Machine-learning estimates, not calculations

[ML-HSE06] β-silicon nitride, Si–Fe complex (Si_N–Fe_Si): complex binding energy (Fermi level in the middle of the gap, positive = bound) = 2 eV